Estimates, from a fitted model

Pr₁.₉₈Sr₁.₀₂Te₄, ML-estimated band gap: 1.25 eV (RT)
BaFeSeF, ML-estimated band gap: 1.98 eV (RT)
CsBi₃Te₅, ML-estimated band gap: 0.28 eV (RT)
Lu₂Mo₃O₁₂, ML-estimated band gap: 3.79 eV (RT)